Machine-learning estimates, not calculations

| Compound | Symmetry | Case | Method | Remark | Result |
|---|---|---|---|---|---|
| cubic carborundum | F-43m | vacancy-assisted diffusion of substitutional I on Si sites, 3C, singly positive | surrogate HSE06 | - | migration barrier 6.14 eV |
| rutile tin(IV) oxide | - | Mg_Sn-V_Sn associate | surrogate HSE06 | - | E_b for p-type limit, E_F = E_v (isolated defects minus complex) 2.1 eV |
| wurtzite ZnO | P63mc | Ag on Zn's site next to Si on O's site | surrogate HSE06 | shallow levels aren't counted | (3+/+) transition level below the conduction band 1.24 eV |
| monoclinic hafnium zirconate | Pc | Be_Hf-Ge_Zr associate, an ordered alloy | ML-HSE06 | - | E_b for (Be_Hf–Ge_Zr) (q = -2) formed from Be_Hf (q = -2) + Ge_Zr (q = 0) (isolated defects minus complex) 0.43 eV |
| alpha-aluminum(III) oxide | - | W_Al-Co_i associate | estimated HSE06 | - | E_b for (W_Al–Co_i) (q = 0) formed from W_Al (q = -1) + Co_i (q = +1) (isolated defects minus complex) 1.74 eV |
| gallium(III) antimonide | - | I diffusing interstitially, singly negative | ML-predicted r²SCAN | - | migration barrier 1.05 eV |
| gallium monoarsenide | - | Ni_Ga-Zn_Ga associate | ML-predicted HSE06 | - | E_b for (Ni_Ga–Zn_Ga) (q = -2) formed from Ni_Ga (q = -1) + Zn_Ga (q = -1) (isolated defects minus complex) -0.27 eV |
| bixbyite diindium trioxide | Ia-3 | Ca_In-Cu_i associate | surrogate HSE06 | shallow levels aren't counted | (+/0) donor level below the conduction band 0.65 eV |
| aluminium nitride | - | Br_N-Sc_Al associate | ML-estimated HSE06 | shallow levels aren't counted | (+/0) donor level above the valence band 4.23 eV |
| indium monophosphide | - | I_P-Si_In associate | surrogate HSE06 | shallow levels aren't counted | (3+/+) transition level above the valence band 0.7 eV |
| low quartz (silicon(IV) oxide) | - | C_Si-Y_Si associate | estimated HSE06 | - | E_b for (C_Si–Y_Si) (q = 0) formed from C_Si (q = 0) + Y_Si (q = 0) (isolated defects minus complex) 1.52 eV |
| HfSiO4 | I41/amd | Ge on Hf's site next to Si on Hf's site | ML-estimated HSE06 | - | E_b for neutral defects (isolated defects minus complex) 0.29 eV |
| rutile GeO2 | P42/mnm | Si on Ge's site next to interstitial C | ML-estimated HSE06 | shallow levels aren't counted | (4+/2+) transition level above the valence band 1.37 eV |
| gallium mononitride | - | Li_Ga-Sn_Ga associate | estimated HSE06 | shallow levels aren't counted | (0/-) acceptor level below the conduction band 2.41 eV |
| beta-gallium sesquioxide | C2/m | Sb_Ga-Zn_Ga associate | ML-HSE06 | - | E_b for E_F = E_v + E_g/2 (isolated defects minus complex) 0.95 eV |
| beta-trisilicon tetranitride | - | Li_Si-C_i associate | estimated HSE06 | - | E_b for (Li_Si–C_i) (q = -1) formed from Li_Si (q = -2) + C_i (q = +1) (isolated defects minus complex) 3.8 eV |